Surrogate-model predictions (not calculations)

Hf6ZrFe16Cu in R3m, rhombohedral
functional: ML-DFT-r2SCAN
modulus of rigidity: 84 GPa